Approximate values: calculated results with some random noise added.

Approximate r2SCAN puts the free energy of segregation to grain boundaries for C in Ag at 750 K at about -0.16 eV.
For the Mo Σ5(310) grain boundary with substitutional B at the tight site, we find the approximate r2SCAN segregation energy per defect to be about -3.63 eV.
Next is a vacancy of In next to a vacancy of O in InGaZnO4 (P2/m, an ordered alloy), where approximate PBE0 puts the binding energy (positive if they attract) (v_In(-3) + v_O(+2) → v_In–v_O(-1)) at 2.55 eV.
For a bilayer with W$_{0.75}$Mo$_{0.25}$S$_2$ on top of PtTeS, the electron barrier from the lower sheet into the upper expected from approximate r2SCAN+rVV10 with HSE06 band edges is 1.63 eV.
Our approximate r2SCAN+rVV10 with HSE06 band edges estimate of the valence offset (film less substrate) for Fm-3m KF(100) on R-3m Sb2Te3(0001) is -3.30 eV.
